These notes report only estimates from a machine-learned model of what the named methods would give, not calculations or measurements. Some random noise has been added.

As for Cr(110)/N-ended ε-TaN-type TaN(11-21) with an amount of Mn equivalent to 0.58 ML between film and substrate (remark: this method has passed no lab check, and failed one on pairs that react), the work of separation with ML-r²SCAN+rVV10 comes out at about 4.1 J m-2.
In ML-DFT (r2SCAN), the work of adhesion (energy per area to part the interface into relaxed surfaces, leaving the impurity where the energy is lower) associated with an interface holding B at a coverage of 0.57 ML between Al(111) and HfC(110) (remark: not checked against measurements) is about 1.69 J m-2.
For a Nb_i-Fe_Ge pair in zinc-blende Si0.5Ge0.5 (F-43m, an ordered alloy), we find the ML-hybrid DFT (HSE06) E_bind (neutral pair from neutral constituents, isolated defects minus complex) to be about 2.47 eV.
The ML-hybrid DFT (HSE06) functional places the pairing energy (positive if bound) for neutral defects for a Sc_Si-N_i pair in Si at about 1.9 eV.
In the ML-DFT (r2SCAN) description of the Cl_i defect at the interface of SiGe(001) with an overlayer of HfSi2 (remark: an idealized interface), the segregation energy per dopant atom is -3.9 eV.
For the interface between Sb(0001) and YB6(111) containing 9.5e14 F atoms per square centimetre (remark: not checked against measurements), the ML-DFT (r2SCAN) relaxed adhesion energy (work per area to split the interface, minimized over which surface keeps the impurity) is 0.1 J m-2.
For reference, the ML-DFT (r2SCAN) separation energy per unit area (after relaxation, impurity kept on the side that minimizes the energy) for the Y(0001)-on-MoB(112) interface carrying F at an areal density of 6.1 nm^-2 (remark: not checked against measurements) is 2.64 J m-2.
Applied to a Nb–W defect pair (Nb_i–W_i) in CdTe, ML-hybrid DFT (HSE06) gives the Eb (neutral pair from neutral constituents, positive means attraction) as about 3.9 eV.
The interstitial-to-cluster binding energy obtained with ML-hybrid DFT (HSE06) for the defect in α-germanium made by adding B at an interstitial site to a vacancy whose nearest neighbours include two Sn (remark: all defects neutral) is 5.1 eV.
Turning to the defect in Ge made by adding an extra Co atom between lattice sites to a vacant site bordered by four C in substitutional positions (remark: all defects neutral), the ML-hybrid DFT (HSE06) incremental interstitial binding energy amounts to 1.95 eV.
For a nearest-neighbor Oᵢ–Crᵢ pair in silicon (Si), the ML-hybrid DFT (HSE06) binding energy (positive if they attract) (between neutral defects) is 0.40 eV.
If ML-r²SCAN+rVV10 is used for Ni(111) on AlN(10-10) with an amount of H equivalent to 1/2 ML where the two meet (remark: this method failed its lab check), the resulting relaxed separation work is about 1.38 J m-2.
We report the ML-DFT (r2SCAN) segregation energy per dopant atom for one S atom in place of a host Si atom located at the SiGe(110)/Pd3Sn boundary (remark: an idealized interface) as -2.1 eV.
For reference, the ML-hybrid DFT (HSE06) Eb (positive means attraction) for neutral pair from neutral constituents for the Feᵢ–Li_Ge center in zinc-blende Si₀.₅Ge₀.₅ (long-range-ordered alloy) is 3.8 eV.
Turning to a native zirconium interstitial next to interstitial niobium (Zr_i–Nb_i) in monoclinic ZrO2 (P21/c), the ML-hybrid DFT (HSE06) pairing energy (> 0 is attractive) for neutral defects amounts to -0.4 eV.
As for the vacancy-dopant cluster Zn2Sn2V in germanium (remark: all defects neutral), the total cluster binding energy with ML-hybrid DFT (HSE06) comes out at 3.6 eV.
